Values estimated by a neural network for known or invented materials (not calculations):

At the ML-r2SCAN level, NaBiP2Se6 (space group P21) (at 300 kelvin) shows a κ_L of 0.51 W/(m K). At the ML-r2SCAN level, SnH2S (space group R3m) (at 300 kelvin) shows a κ_L of 6.2 W/(m K). At the ML-r2SCAN+rVV10 level, W2TeSe3 (space group P3m1) (at 300 K) shows a κ_L of 28.5 W/(m K). At the ML-r2SCAN level, CsCrP2SeS6 (space group C2) (at 300 kelvin) shows a κ_L of 0.91 W/(m K). At the ML-r2SCAN+rVV10 level, AgGe2PSe6 (space group C2/c) (at 300 kelvin) shows a κ_L of 0.43 W/(m K). According to ML-r2SCAN, CuCdF4 (space group C2/c) (at 300 kelvin) has a κ_L of 2.63 W/(m K). At the ML-r2SCAN level, TmLuCl6 (space group R-3) (at 300 kelvin) shows a κ_L of 1.04 W/(m K). At the ML-r2SCAN level, KSmBi2S6 (space group P63/mmc) (at 300 K) shows a κ_L of 1.17 W/(m K). According to ML-r2SCAN+U, TcTiF6 (space group R-3) (at 300 kelvin) has a κ_L of 6.3 W/(m K). At the ML-r2SCAN+U level, MgMnV(SbO4)2F2 (space group P-1) (at 300 kelvin) shows a κ_L of 3.18 W/(m K). According to ML-r2SCAN, Al4SnTe3Se2 (space group P21/m) (at 300 kelvin) has a κ_L of 2.75 W/(m K). At the ML-r2SCAN level, strontium copper tellurate (space group P-1) (at 300 kelvin) shows a κ_L of 1.91 W/(m K). According to ML-r2SCAN, Y4MoRu3O11 (space group R-3) (at 300 kelvin) has a κ_L of 4.3 W/(m K). At the ML-r2SCAN level, YIn(BO3)2 (space group R-3) (at 300 kelvin) shows a κ_L of 10.1 W/(m K). According to ML-r2SCAN+U, Zn2MgO4 (space group P4122) (at 300 kelvin) has a κ_L of 10.5 W/(m K). According to ML-r2SCAN+rVV10, Ra2ZnSbP (space group P21/m) (at 300 kelvin) has a κ_L of 1.54 W/(m K). According to ML-r2SCAN+rVV10, HfP2S7 (space group C2) (at 300 kelvin) has a κ_L of 2.04 W/(m K). According to ML-r2SCAN, RhSbS3 (space group P-3m1) (at 300 kelvin) has a κ_L of 6.4 W/(m K). According to ML-r2SCAN+U, Be3Mn4Ge3O12S (space group P-43n) (at 300 kelvin) has a κ_L of 11.1 W/(m K). At the ML-r2SCAN+U level, Mg2NiTeO6 (space group P1) (at 300 kelvin) shows a κ_L of 10.6 W/(m K). At the ML-r2SCAN+rVV10 level, BaYAgS3 (space group Cmcm) (at 300 kelvin) shows a κ_L of 2.16 W/(m K). According to ML-r2SCAN, ScRhF6 (space group R-3) (at 300 kelvin) has a κ_L of 8.4 W/(m K). According to ML-r2SCAN, CaSeF (space group C2/m) (at 300 kelvin) has a κ_L of 3.50 W/(m K). At the ML-r2SCAN level, KBe2(BO3)F2 (space group R32) (at 300 K) shows a κ_L of 3.7 W/(m K).